Estimated by a model fitted to DFT

Compound & Method & Remark & Work of separation W_sep [J/m^2] \\
\hline
Cmcm TaB(111) on P6/mmm AlB2(10-11) & ML-predicted r2SCAN+rVV10 & - & 4 \\
cubic TiCoSb (110) covered by cubic LaMg (100) & ML-predicted r2SCAN+rVV10 & this method failed a lab check: work of separation & 2.5 \\
orthorhombic AlO2H (100) covered by cubic ScSe (100) & ML-predicted r2SCAN+rVV10 & this method failed a lab check: work of separation & 0.3 \\
cubic AlAs (110) covered by bcc V (110) & ML-predicted r2SCAN+rVV10 & this method failed a lab check: work of separation & 3 \\
orthorhombic Ta3S2 (010) covered by tetragonal TiAl (001) & ML-predicted r2SCAN+rVV10 & - & 2.7 \\
orthorhombic BaI2 (001) covered by bcc W (111) & ML-predicted r2SCAN+rVV10 & this method failed a lab check: work of separation & 0.8 \\
cubic HfO2 (111) covered by orthorhombic SrSi6N8 (010) & ML-predicted r2SCAN+rVV10 & - & 2.4 \\
I41/a CaZnF4(112) on I-42d CuAlS2(101) & ML-predicted r2SCAN+rVV10 & - & 1 \\
C54-type TiSi2 (111)–Bi (0001) interface & ML-predicted r2SCAN+rVV10 & this method has passed no lab check, and failed one on pairs that react & 0.6 \\
rhombohedral Ni3C (01-12) covered by cubic ZrB12 (111) & ML-predicted r2SCAN+rVV10 & - & 4.9 \\
cubic ScB12 (111) covered by tetragonal CuAu (101) & ML-predicted r2SCAN+rVV10 & - & 3.2 \\
TaSi2 (11−21)–TiAl (101) interface & ML-predicted r2SCAN+rVV10 & this method has passed no lab check, and failed one on pairs that react & 3.6 \\
SiO2 (100) [P41212] covered by fcc Ag (110) & ML-predicted r2SCAN+rVV10 & this method failed a lab check: work of separation & 1.6 \\
orthorhombic SrZnO2 (001) covered by hexagonal NbN (10-10) & ML-predicted r2SCAN+rVV10 & this method failed a lab check: work of separation & 1.5 \\
rhombohedral Ti8C5 (01-12) covered by trigonal Ti3O (0001) & ML-predicted r2SCAN+rVV10 & - & 3.7 \\
Fm-3m TiN(100) on Fm-3m NaBr(100) & ML-predicted r2SCAN+rVV10 & this method failed a lab check: work of separation & 0.4 \\
hexagonal Hf (0001) covered by orthorhombic CaTi2O4 (021) & ML-predicted r2SCAN+rVV10 & - & 3.3 \\
cubic LaSe (100) covered by tetragonal ZrH2 (101) & ML-predicted r2SCAN+rVV10 & - & 1.1 \\
P42/mnm RuO2(110) on Pm-3m TmIn3(100) & ML-predicted r2SCAN+rVV10 & - & 3.5 \\
Cmc21 Zn2PN3(100) on Pnna BiNbO4(010) & ML-predicted r2SCAN+rVV10 & - & 0.9 \\
tetragonal BaS3 (001) covered by hexagonal PdTe (0001) & ML-predicted r2SCAN+rVV10 & this method failed a lab check: work of separation & 0.9 \\
Cmc21 Bi2SiO5(110) on Fd-3m Ge(100) & ML-predicted r2SCAN+rVV10 & - & 1.1 \\
rhombohedral GeSb2Te4 (0001) covered by hexagonal Mo2GaC (0001) & ML-predicted r2SCAN+rVV10 & this method failed a lab check: work of separation & 2.2 \\
hexagonal TiB2 (10-11) covered by tetragonal Sn (101) & ML-predicted r2SCAN+rVV10 & - & 1.9 \\
orthorhombic Nb2B3 (111) covered by hexagonal Ni3N (0001) & ML-predicted r2SCAN+rVV10 & - & 4.5 \\
orthorhombic Sr3Sn2O7 (100) covered by orthorhombic CsPbBr3 (010) & ML-predicted r2SCAN+rVV10 & - & 0.8 \\
β-Mo2N (001) covered by B2 TiRe (110) & ML-predicted r2SCAN+rVV10 & - & 4.6 \\
I4/mmm TiGa3(001) on I4/mcm Ta2B(101) & ML-predicted r2SCAN+rVV10 & - & 4 \\
monoclinic BiVO4 (010) covered by aragonite-type LaBO3 (101) & ML-predicted r2SCAN+rVV10 & - & 1 \\
perovskite KMgH3 (100) covered by orthorhombic PtGe2 (010) & ML-predicted r2SCAN+rVV10 & this method failed a lab check: work of separation & 0.9 \\
CuZn(110) on MoN(0001) (δ-MoN structure) & ML-predicted r2SCAN+rVV10 & this method has passed no lab check, and failed one on pairs that react & 2.4 \\
monoclinic YNbO4 (010) covered by rhombohedral BaTiF6 (10-10) & ML-predicted r2SCAN+rVV10 & - & 0.6 \\